Surrogate-model predictions

Compound	System	Method	Migration barrier [eV]
wurtzite BeO	diffusion of oxygen-site bromine via oxygen vacancies, 1+ charge state	surrogate DFT (r2SCAN)	5.11
tetragonal O3SrTi	interstitial fluorine diffusion, 1- charge state	ML-estimated DFT (r2SCAN)	1.01